According to ML-HSE, tetragonal Th3SbAs3(001) surface (P-4) (from the bulk band edges) has a VBM depth below vacuum of 4.6 eV.
At the ML-r²SCAN level, the (10-1) surface of Sr3Ga2S6 (C2/c) (from the bulk band edges) shows a VBM depth below vacuum of 5.1 eV.
According to ML-r²SCAN, orthorhombic Al2PdF8(001) surface (I222) (from the bulk band edges) has a VBM depth below vacuum of 9.1 eV.
According to ML-HSE, the (211) surface of AcOF (F-43m) (from the bulk band edges) has a VBM depth below vacuum of 6.0 eV.
At the ML-r2SCAN+rVV10 level, orthorhombic Sn2PS10(102) surface (P2_12_12) (from the bulk band edges) shows a VBM depth below vacuum of 6.1 eV.
At the ML-HSE level, the (100) surface of CoTa2O6 (Fm-3m) (from the bulk band edges) shows a VBM depth below vacuum of 7.7 eV.
At the ML-r²SCAN level, cubic NaSr3SiS3(211) surface (I-43m) (from the bulk band edges) shows a VBM depth below vacuum of 3.4 eV.
At the ML-HSE level, triclinic Ba3Sr3Ca2Pu4N12(11-1) surface (P1) (from the bulk band edges) shows a VBM depth below vacuum of 2.6 eV.
According to ML-r²SCAN, tetragonal LaInOTe(101) surface (P4/nmm) (from the bulk band edges) has a VBM depth below vacuum of 3.5 eV.
According to ML-r²SCAN, triclinic AlBN2(010) surface (P-1) (from the bulk band edges) has a VBM depth below vacuum of 5.7 eV.
At the ML-r²SCAN level, cubic PdZrF6(100) surface (Fm-3m) (from the bulk band edges) shows a VBM depth below vacuum of 8.4 eV.
At the ML-HSE level, the (100) surface of K3MgH5 (I4/mcm) (from the bulk band edges) shows a VBM depth below vacuum of 4.0 eV.
At the ML-r²SCAN level, orthorhombic C5H4O3(001) surface (P2_12_12_1) (from the bulk band edges) shows a VBM depth below vacuum of 6.4 eV.
According to ML-HSE, monoclinic C24H8O6(010) surface (P2_1/c) (from the bulk band edges) has a VBM depth below vacuum of 6.0 eV.
According to ML-r²SCAN, monoclinic Ca2LaTaO6(10-1) surface (C2/m) (from the bulk band edges) has a VBM depth below vacuum of 5.6 eV.
At the ML-r²SCAN level, a (111) slab of orthorhombic BaBiO(BO3) (Pna2_1) (from the bulk band edges) shows a VBM depth below vacuum of 5.7 eV.
At the ML-r²SCAN level, a (001) slab of monoclinic hafnium oxide (HfO2) (P2_1/c) (from the bulk band edges) shows a VBM depth below vacuum of 7.7 eV.
According to ML-HSE, triclinic SrGaS3(001) surface (P-1) (from the bulk band edges) has a VBM depth below vacuum of 5.5 eV.
At the ML-r²SCAN level, rhombohedral Ba3LaInO6(10-11) surface (R-3c) (from the bulk band edges) shows a VBM depth below vacuum of 3.9 eV.
According to ML-r2SCAN+rVV10, orthorhombic K6Te2Se(110) surface (Immm) (from the bulk band edges) has a VBM depth below vacuum of 3.7 eV.
At the ML-r²SCAN level, orthorhombic Y3AsO6(010) surface (Cmc2_1) (from the bulk band edges) shows a VBM depth below vacuum of 6.1 eV.
According to ML-r²SCAN, the (011) surface of Ac3TaO7 (C2221) (from the bulk band edges) has a VBM depth below vacuum of 5.7 eV.
According to ML-HSE, orthorhombic MgSc2O4(221) surface (Cmc2_1) (from the bulk band edges) has a VBM depth below vacuum of 6.9 eV.
According to ML-HSE, tetragonal BaLuCdGaO5(100) surface (P-4m2) (from the bulk band edges) has a VBM depth below vacuum of 5.8 eV.